# Properties predicted by machine learning for real and hypothetical materials

[ML-HSE06 with spin–orbit coupling] InP/AlAs interface on InP(110) (remark: this method failed a lab check): electron barrier from the first layer into the second = 0.44 eV
[ML-r2SCAN with hybrid band edges] amorphous Si0.7Al0.3O1.35N0.34 on 4H-SiC (remark: a learned potential made the glass; this method failed a lab check): electron barrier = 2.08 eV
[ML-r2SCAN] ScCa3Si4 [Pm]: resistivity at 300 K = 50 μΩ cm
[ML-r2SCAN and r2SCAN+rVV10] magnesium selenide [Pmn2_1, #31]: electronic permittivity = 4.22